* HgLi$_{2}$GeSe$_{2}$S$_{2}$ (Fmm2, orthorhombic): ML-r²SCAN with spin–orbit coupling conduction spin splitting 0 meV
* K2ZnCl2F2 (I4/mmm): ML-r²SCAN with spin–orbit coupling conduction spin splitting 0 meV
* RbLiMoF8 (P-1): ML-r²SCAN with spin–orbit coupling conduction spin splitting 0 meV
* CPdS$_{3}$BrAsF$_{6}$ (P$\bar{1}$, triclinic): ML-r²SCAN with spin–orbit coupling conduction spin splitting 0 meV
* Rb$_{3}$SF$_{7}$ (P4/mbm, tetragonal): ML-r²SCAN with spin–orbit coupling conduction spin splitting 0 meV
* BiGaKSb$_{3}$ (Pnma, orthorhombic): ML-r²SCAN with spin–orbit coupling conduction spin splitting 0 meV
* LiSnBTe4 (I-4): ML-r²SCAN with spin–orbit coupling conduction spin splitting 0 meV
* Ti$_{4}$Mn$_{3}$Li$_{8}$O$_{15}$ (Cmc2$_{1}$, orthorhombic): ML-r²SCAN with spin–orbit coupling conduction spin splitting 0 meV
* Na$_{5}$CsCl$_{6}$ (C2/m, monoclinic): ML-r²SCAN with spin–orbit coupling conduction spin splitting 0 meV
* AcK$_{6}$At$_{2}$H$_{7}$ (C2/c, monoclinic): ML-r²SCAN with spin–orbit coupling conduction spin splitting 0 meV
* LaAs$_{3}$O$_{9}$ (C222$_{1}$, orthorhombic): ML-r²SCAN with spin–orbit coupling conduction spin splitting 0 meV
* Ba3SrSn8O12 (P1): ML-r²SCAN with spin–orbit coupling conduction spin splitting 7 meV
* NbMgSbO$_{6}$ (P$\bar{3}$1c, trigonal): ML-r²SCAN with spin–orbit coupling conduction spin splitting 0 meV
* Sr$_{2}$UO$_{10}$P$_{2}$ (C2/m, monoclinic): ML-r²SCAN with spin–orbit coupling conduction spin splitting 0 meV
* Pb$_{3}$Mo$_{9}$Na$_{2}$Cs$_{4}$O$_{36}$ (C2/c, monoclinic): ML-r²SCAN with spin–orbit coupling conduction spin splitting 0 meV
* ordered Rb$_{0.5}$Na$_{1.5}$LiScSb$_{1.5}$P$_{0.5}$ (Ama2, orthorhombic): ML-r²SCAN with spin–orbit coupling conduction spin splitting 0 meV
* W$_{2}$ScLaLi$_{9}$N$_{9}$ (P2$_{1}$, monoclinic): ML-r²SCAN with spin–orbit coupling conduction spin splitting 7 meV
* NaIn5I6 (C2/m): ML-r²SCAN with spin–orbit coupling conduction spin splitting 0 meV
* SmSnPWO$_{9}$ (P$\bar{1}$, triclinic): ML-r²SCAN with spin–orbit coupling conduction spin splitting 0 meV
* K2Li2TiP2S9 (C222): ML-r²SCAN with spin–orbit coupling conduction spin splitting 0 meV
* ordered Mg$_{0.5}$Hg$_{0.5}$S (Imma, orthorhombic): ML-r²SCAN with spin–orbit coupling conduction spin splitting 0 meV
* Pd$_{2}$ZnRb$_{2}$O$_{6}$ (C2/m, monoclinic): ML-r²SCAN with spin–orbit coupling conduction spin splitting 0 meV
* AgAsS$_{2}$O$_{8}$ (R$\bar{3}$, rhombohedral): ML-r²SCAN with spin–orbit coupling conduction spin splitting 0 meV
* K3Tl3SrI8 (R-3m): ML-r²SCAN with spin–orbit coupling conduction spin splitting 0 meV